# Output of a DFT surrogate (not simulated directly)

orthorhombic CoPaF6 (P2_12_12_1), pair of Pa_Co and Co_Pa antisite defects, charge: 0 | ML-r²SCAN+U | energy to exchange two nearby atoms: 2.23 eV
monoclinic Li4Cu5O10 (C2/m), pair of Li_Cu and Cu_Li antisite defects, charge: 0 | ML-DFT-r2SCAN | energy to exchange two nearby atoms: 0.97 eV